These calculated values have been blurred a little, so none is exact

approximate r2SCAN gives diffusion of the W_Hf-V_Hf complex in hafnium oxide HfO₂ in Pca2₁ (polar orthorhombic, doubly negative) a [1 0 0] migration barrier of 2.96 eV.